Estimated by a model fitted to DFT

crystal & functional & remark & work of separation [J/m2] \\
\hline
Nb$_{3}$S$_{4}$(11-20) (P6$_{3}$/m)/Ni$_{2}$In$_{3}$(01-11) (P-3m1) & estimated r2SCAN+rVV10 & - & 1 \\
yttrium dihydride (111) (Fm-3m)/Ba$_{5}$Nb$_{4}$O$_{15}$(0001) (P-3m1) & estimated r2SCAN+rVV10 & this method failed a lab check: work of separation & 0.7 \\
MnPd(001) (P4/mmm)/indium phosphide (110) (F-43m) & estimated r2SCAN+rVV10 & this method failed a lab check: work of separation & 2.4 \\
nickel ditelluride (0001) (P-3m1)/gallium nitride (111)A (F-43m) & estimated r2SCAN+rVV10 & this method failed a lab check: work of separation & 1.1 \\
P4/nmm TaMoN(001) on P-4m2 Ga2AsP(112) [zincblende (110)] & estimated r2SCAN+rVV10 & this method failed a lab check: work of separation & 1.2 \\
Fm-3m Au(100) on P-6m2 WN(10-10) & estimated r2SCAN+rVV10 & - & 1.3 \\
ZrNi$_{3}$(10-11) (P6$_{3}$/mmc)/aluminum(111) (Fm-3m) & estimated r2SCAN+rVV10 & - & 4.5 \\
zinc indium selenide (100) (I-4)/calcium fluoride (110) (Fm-3m) & estimated r2SCAN+rVV10 & - & 0.2 \\
tin(101) (I4$_{1}$/amd)/indium disilicate (010) (C2/m) & estimated r2SCAN+rVV10 & this method failed a lab check: work of separation & 1.5 \\
osmium(0001)/polar orthorhombic hafnia-structured hafnium oxide (100) & estimated r2SCAN+rVV10 & this method failed a lab check: a work of adhesion's change between two substrates & 1.7 \\
LaGa$_{2}$(0001) (P6/mmm)/YGe(001) (Cmcm) & estimated r2SCAN+rVV10 & - & 1.9 \\
CuAu(001) (P4/mmm)/nickel monosilicide (111) (Pnma) & estimated r2SCAN+rVV10 & - & 3.5 \\
SrPd$_{2}$(111) (Fd-3m)/barium titanate (100) (P4mm) & estimated r2SCAN+rVV10 & this method failed a lab check: work of separation & 1.6 \\
indium(101)/tin dioxide (110) & estimated r2SCAN+rVV10 & this method failed a lab check: a work of adhesion's change between two substrates & 1.3 \\
cobalt digermanide (201) (Cmce)/ditantalum boride (101) (I4/mcm) & estimated r2SCAN+rVV10 & - & 3.9 \\
Y$_{4}$C$_{5}$(100) (Pbam)/NbGa$_{3}$(101) (I4/mmm) & estimated r2SCAN+rVV10 & - & 1.7 \\
Fm-3m Cu(110) on Fm-3m Na2Se(110) & estimated r2SCAN+rVV10 & this method failed a lab check: work of separation & 0.9 \\
nickel subsulfide (01-12) (R32)/La$_{2}$GeI$_{2}$(0001) (R-3m) & estimated r2SCAN+rVV10 & this method failed a lab check: work of separation & 0.7 \\
niobium nitride (100) (Fm-3m)/terbium(0001) (P6$_{3}$/mmc) & estimated r2SCAN+rVV10 & - & 2.7 \\
scandium antimonide (100) (Fm-3m)/copper aluminum ditelluride (110) (I-42d) & estimated r2SCAN+rVV10 & this method failed a lab check: work of separation & 0.7 \\
iron(110) (Im-3m)/dititanium carbide (100) (Fd-3m) & estimated r2SCAN+rVV10 & - & 3.9 \\
Cr$_{3}$C(010) (Pnma)/lanthanum aluminate (10-11) (R-3c) & estimated r2SCAN+rVV10 & this method failed a lab check: work of separation & 2.1 \\
nickel monoaluminide (110) (Pm-3m)/Co$_{2}$MnSi(111) (Fm-3m) & estimated r2SCAN+rVV10 & - & 3.5 \\
NbAu$_{2}$(11-20) (P6/mmm)/gold(111) (Fm-3m) & estimated r2SCAN+rVV10 & - & 3 \\
Al(111) on SrO(001) (rock salt structure) & estimated r2SCAN+rVV10 & this method failed a lab check: a work of adhesion's change between two substrates & 1 \\
P21/c Ca3WO6(010) on Pnma LaInO3(100) & estimated r2SCAN+rVV10 & - & 2.5 \\
Pnma SrZnO2(001) on P-3m1 TiS2(0001) & estimated r2SCAN+rVV10 & - & 0.6 \\
vanadium nitride (100) (Fm-3m)/trinickel diselenide (01-12) (R32) & estimated r2SCAN+rVV10 & - & 0.6 \\
tin sesquisulfide (101) (Pnma)/lanthanum gallate (100) (Pnma) & estimated r2SCAN+rVV10 & - & 0.3 \\
Zr$_{5}$Al$_{3}$C(0001) (P6$_{3}$/mcm)/RbTbSe$_{2}$(0001) (R-3m) & estimated r2SCAN+rVV10 & this method failed a lab check: work of separation & 0.5 \\
gold(100) (Fm-3m)/niobium phosphide (001) (I4$_{1}$md) & estimated r2SCAN+rVV10 & - & 3.6 \\
Pm-3m YbIn(111) on Pm-3m ZrRu(111) & estimated r2SCAN+rVV10 & - & 3.4 \\